# A fitted model's guesses for real and hypothetical materials (not first-principles results)

ML-r2SCAN+U shifted to the HSE06 gap run on Tl₂CsNiF₆ (space group I4/mmm, No. 139) finished: refractive index at 589 nm (along c) = 1.8
ML-r2SCAN meta-GGA run on Nb3Co2P7 (space group Cmmm) finished: interband ε2 (0.5 eV) = 41
ML-r2SCAN shifted to the HSE06 gap+SOC run on CsH2Br3 (space group C2/c) finished: birefringence at long wavelengths = 0.21
ML-HSE06 hybrid DFT run on Nb3VO10 (space group P21/c), W on Nb's site (remark: further charges may be stable) finished: transition level below conduction band (0/-1) = 0.1 eV
ML-r2SCAN+rVV10 run on Sc₃Au₃Bi₄ (space group I4̄3d, No. 220), at 300 K finished: frequency below which heat is carried (90%) = 63 cm-1
ML-r2SCAN meta-GGA run on ordered Hf₁.₅Zr₄.₅Ga₅Ir (space group Immm, No. 71) finished: resistivity times mean free path along best axis = 19 ×10⁻¹⁶ Ω m²
ML-r2SCAN meta-GGA run on Tl₃Bi₂ (space group P4̄m2, No. 115) finished: interband ε2 (1.5 eV) = 33
ML-r2SCAN+SOC run on AgNb₂O₆ (space group Pbcn, No. 60) finished: conduction spin splitting coefficient α = 0.000 eV Å